Output of a DFT surrogate for known or invented materials

CsPt2Ge2 [Imma] / ML-r²SCAN / Pugh's ratio B/G 2.21